Compound, Space group, Method, Result
orthorhombic Y3TcO7, C2221, ML-r2SCAN, high-frequency dielectric constant 5.25
monoclinic Ca5Al2Si3O14, C2/c, ML-r2SCAN, high-frequency dielectric constant 3.15
monoclinic Al6Zn2SnTeAs8, C2, ML-r2SCAN, high-frequency dielectric constant 9.2
monoclinic LiCaCoF6, C2/c, ML-r2SCAN+U and HSE06, high-frequency dielectric constant 2.25
triclinic CsAsO3, P-1, ML-r2SCAN, high-frequency dielectric constant 2.56
triclinic MoSe6IBr6, P-1, ML-r2SCAN+U+rVV10 and HSE06, high-frequency dielectric constant 6.35
trigonal InSiS3, P-31m, ML-r2SCAN, high-frequency dielectric constant 6.22
rhombohedral ordered MgSe0.8S0.2, R3m, ML-r2SCAN and r2SCAN+rVV10, high-frequency dielectric constant 4.15
G-Pr2Si2O7, -, ML-HSE06, high-frequency dielectric constant 3.13
hexagonal CrNiSbPd5O11, P63mc, ML-HSE06, high-frequency dielectric constant 7.17
tetragonal ordered Ba0.75Sr2.25InO4F, P422, ML-HSE06, high-frequency dielectric constant 3.40
orthorhombic Ag2BeGeS4, Pmn21, ML-r2SCAN, high-frequency dielectric constant 6.32
rhombohedral Na4Y3US8, R-3m, ML-r2SCAN, optical dielectric constant calculated with r2SCAN 5.98
orthorhombic C8H8CaO8, Pnma, ML-HSE06, high-frequency dielectric constant 2.61
monoclinic CeVO3, P21/c, ML-r2SCAN+U and PBEsol+U, high-frequency dielectric constant 6.75
CuP4, P21/c, ML-r2SCAN, high-frequency dielectric constant 13.3